# Surrogate-model predictions for known or invented materials (not simulated directly)

With ML-DFT (r2SCAN), we obtain for CsTlNd (Cm, No. 8) a minimum principal-axis bare plasma energy ħω_p,min of 0.8 eV. With ML-DFT (r2SCAN), we obtain for Ag2Nb2In (I4/mmm) a minimum principal-axis bare plasma energy ħω_p,min of 3.4 eV. Calculations on Sc10Ti2Al8Cu3Au8 (Cmme, No. 67) with ML-DFT (r2SCAN) yield a minimum principal-axis bare plasma energy ħω_p,min of 1.4 eV. Calculations on Pt6Mg5Ge (Immm, No. 71) with ML-DFT (r2SCAN) yield a minimum principal-axis bare plasma energy ħω_p,min of 4.8 eV. Calculations on BaHg2Sn2 (P4/nmm, No. 129) with ML-DFT (r2SCAN) yield a minimum principal-axis bare plasma energy ħω_p,min of 2.5 eV. Calculations on Y2PtSi2 (P4/mbm, No. 127) with ML-DFT (r2SCAN) yield a minimum principal-axis bare plasma energy ħω_p,min of 2.0 eV. With ML-DFT (r2SCAN), we obtain for LaTi6Al3VGa2 (P21/m) a minimum principal-axis bare plasma energy ħω_p,min of 1.3 eV. With ML-DFT (r2SCAN), we obtain for ErCuMg (I4/m) a minimum principal-axis bare plasma energy ħω_p,min of 3.3 eV. Calculations on Sr3GeSb6PdAu18 (P4/mmm, No. 123) with ML-DFT (r2SCAN) yield a minimum principal-axis bare plasma energy ħω_p,min of 3.2 eV. With ML-DFT (r2SCAN), we obtain for Hf2FeCu3Al2 (Pmmn, No. 59) a minimum principal-axis bare plasma energy ħω_p,min of 2.3 eV. Calculations on YAg6 (P4/nbm, No. 125) with ML-DFT (r2SCAN) yield a minimum principal-axis bare plasma energy ħω_p,min of 4.3 eV. With ML-DFT (r2SCAN), we obtain for V3Cr13CuAsRu (Pnma) a minimum principal-axis bare plasma energy ħω_p,min of 1.5 eV.